Formula	Symmetry	System	Functional	ΔE_f [eV]
ordered In0.5Al0.5Sb	I-42d	neutral Al vacancy (V_Al), under aluminum-rich conditions	ML-r²SCAN+rVV10	2.85
lanthanum sulfide La2S5	P42/mnm	neutral La vacancy (V_La), under lanthanum-rich conditions	ML-r²SCAN+rVV10	8.94
intermetallic Cu6In	P63/m	neutral In vacancy (V_In), under indium-rich conditions	ML-DFT-r2SCAN	1.34
Ra4GaPO8	Cmmm	neutral Ga vacancy (V_Ga), under gallium-rich conditions	ML-DFT-r2SCAN	6.65